Rough figures, taken from calculations and perturbed at random.

Checked the approximate DFT (r2SCAN) diffusion activation energy Q for V_Ti-mediated Pt_Ti diffusion in hcp titanium and got 2.8 eV.
Next is vacancy-mediated vanadium diffusion on the Ag sublattice in fcc silver, where approximate DFT (r2SCAN) puts the diffusion activation energy Q at 1.70 eV.
Density functional theory with approximate DFT (r2SCAN) puts the diffusion activation energy Q for Au migration by the vacancy mechanism in Ti (P63/mmc, hcp, on Ti's site, paired with a vacancy of Ti) at about 3.00 eV.
What does approximate DFT (r2SCAN) give for the diffusion activation energy Q of V_Au-mediated Nb_Au diffusion in fcc gold? 1.85 eV.
Going by approximate DFT (r2SCAN), the diffusion activation energy Q for V_Pt-mediated Zn_Pt diffusion in fcc platinum should be 2.3 eV.
For V_Cu-mediated Zr_Cu diffusion in fcc copper, the approximate DFT (r2SCAN) diffusion activation energy Q is 2.0 eV.
The value we adopt for the approximate DFT (r2SCAN) diffusion activation energy Q of vanadium migration by the vacancy mechanism in Co (P63/mmc, hcp, on Co's site, paired with a vacancy of Co) is 2.26 eV.
The diffusion activation energy Q obtained with approximate DFT (r2SCAN) for V_Rh-mediated Sn_Rh diffusion in fcc rhodium metal is 3.83 eV.
Approximate DFT (r2SCAN) predicts the diffusion activation energy Q for Nb migration by the vacancy mechanism in Co (P63/mmc, hcp, on Co's site, paired with a vacancy of Co) to be about 2.68 eV.
Evaluating the diffusion activation energy Q for V_Rh-mediated Re_Rh diffusion in fcc rhodium metal with approximate DFT (r2SCAN) gives 5.0 eV.
For a system consisting of V_W-mediated Re_W diffusion in bcc tungsten (remark: The final single points moved r2SCAN's barrier by +0.27 eV, so it depends on the k-points, or on which electronic state a run finds), the approximate DFT (r2SCAN) diffusion activation energy Q is about 4.90 eV.
For V_Au-mediated Mo_Au diffusion in fcc gold, the approximate DFT (r2SCAN) diffusion activation energy Q is 1.66 eV.
System: V_Ni-mediated Mn_Ni diffusion in fcc nickel; functional: approximate DFT (r2SCAN); diffusion activation energy Q: 3.1 eV.
The approximate DFT (r2SCAN) value of the diffusion activation energy Q for Nb migration by the vacancy mechanism in Al (Fm-3m, fcc, on Al's site, paired with a vacancy of Al) is 3.33 eV.
The short answer is that the approximate DFT (r2SCAN) diffusion activation energy Q for V_Al-mediated Sn_Al diffusion in fcc aluminum is 1.6 eV.
